# A fitted model's guesses for real and hypothetical materials (not first-principles results)

UHf6Br18 (space group R-3) | ML-r²SCAN+U | estimated least direct gap with spin-orbit coupling: 0.66 eV
ZrSeS2 (space group P21/m) | ML-r²SCAN shifted to the HSE06 gap | direct absorption at 589 nm: 3.5 per μm
CaPtAlGa (space group C2/m) | ML-r²SCAN | longitudinal sound speed: 4.19 km/s
UCo2Sb2 (space group I4/mmm) | ML-r²SCAN | elastic constant (C66): 48.6 GPa
Y3SnS (space group I4/mmm) | ML-r²SCAN | absorption of a small sphere in water (700 to 1350 nm): 8.00 μm²/μm³
GaAs4PSe3S3 (space group C2/c) | ML-GW (G₀W₀@r²SCAN) | estimated least direct gap with spin-orbit coupling: 1.89 eV
Ba2TaO(PO4)2F (space group P21) | ML-r²SCAN shifted to the HSE06 gap | birefringence at long wavelengths: 0.033
Cu4Si3 (space group Pmma) | ML-r²SCAN | resistivity times mean free path: 13.3 ×10⁻¹⁶ Ω m²